Output of a DFT surrogate for known or invented materials (not simulated directly)

At the ML-r2SCAN meta-GGA level, tetragonal SrMg₄Cu₂ (701) (P4₂/mnm, tetragonal) shows a specific surface energy of 0.82 J m-2.

At the ML-r2SCAN+U level, Y2Ho6MgCr6SiO27 (P-1) (at 300 K) shows a lattice thermal conductivity κl in the absence of isotopic disorder of 3.8 W/m-K.

At the ML-r2SCAN meta-GGA level, monoclinic CuNiSbMoO₆ (C2, monoclinic) shows a B0 of 108 GPa.

According to ML-r2SCAN meta-GGA, the (103) surface of BaLa2Ag3 (P4/mmm) has a WF of 2.75 eV.

At the ML-r2SCAN meta-GGA level, trigonal MgV₈Zn₃Co₃Ru (P3m1, trigonal) shows a shear modulus μ of 72 GPa.

At the ML-HSE06 with spin–orbit coupling level, the Mg₀.₅₆₂₅Zn₀.₄₃₇₅Se–In₀.₆₈₇₅Ga₀.₃₁₂₅As₀.₄₃₇₅P₀.₅₆₂₅ heterointerface, (001) orientation, at the in-plane lattice constant of GaAs (remark: this method failed a lab check) shows a VBO (Zn₀.₄₃₇₅Mg₀.₅₆₂₅Se relative to In₀.₆₈₇₅Ga₀.₃₁₂₅As₀.₄₃₇₅P₀.₅₆₂₅) of -1.24 eV.

According to ML-r2SCAN+rVV10, orthorhombic SrYAgS₃ (Pnma, orthorhombic) has an electron effective mass of 0.80 m_0.

According to ML-r2SCAN meta-GGA, monoclinic YS₂ (110) (P2₁/c, monoclinic) (from the bulk band edges) has an ionization potential of 4.68 eV.

According to ML-r2SCAN+rVV10, orthorhombic Re₂RuZn₂P₃ (100) (Pnma, orthorhombic) has a WF of 4.82 eV.

According to ML-r2SCAN+rVV10, a PaAs₂(001)/Ba₃SiO₅(112) junction (remark: this method failed a lab check) has an ideal work of separation (W_sep) of 0.46 J m-2.

At the ML model of a dielectric-dependent hybrid with spin–orbit coupling level, the BaSnO₃–SrHf₀.₂₅Zr₀.₇₅O₃ heterointerface, (001) orientation, at the in-plane lattice constant of Sr₀.₅Pb₀.₅Zr₀.₅Ti₀.₅O₃ (remark: this method failed a lab check) shows a VBO (BaSnO₃ relative to SrZr₀.₇₅Hf₀.₂₅O₃) of -0.17 eV.

At the ML-r2SCAN+rVV10 level, orthorhombic In₃AsPb₃Au₆S₈ (001) (Pnma, orthorhombic) shows a specific surface energy of 0.46 J m-2.

According to ML-r2SCAN+rVV10, monoclinic Ag₂B₂Te₃Se (C2, monoclinic) (remark: without LO-TO splitting) has a highest optical phonon frequency at Γ of 568 cm⁻¹.

At the ML-r2SCAN and r2SCAN+rVV10 level, triclinic C₃₀H₄₄S₄ (P1̄, triclinic) shows an electronic contribution to the dielectric constant of 2.96.

According to ML-HSE06 hybrid DFT, Mg2SnO4 (I4/mmm) has an electronic contribution to the dielectric constant of 3.31.

At the ML-r2SCAN meta-GGA level, rhombohedral NaY₃GeS₃ (R3m, rhombohedral) shows a r2SCAN electronic dielectric constant of 10.1.